Estimates from a network trained on simulations for possibly hypothetical materials (not calculations):

crystal	functional	remark	result
BaPd(010) (Cmcm) on a TaON(100) (P2_1/c) substrate	ML-r²SCAN+rVV10 with HSE06 band edges	this method failed a lab check	Schottky barrier Φn 0.30 eV
ZnSnAs2(110) (I-42d)/SnS2(0001) (P-3m1) heterointerface	ML-r²SCAN+rVV10 with HSE06 band edges	-	VBM of ZnSnAs2 relative to SnS2 1.88 eV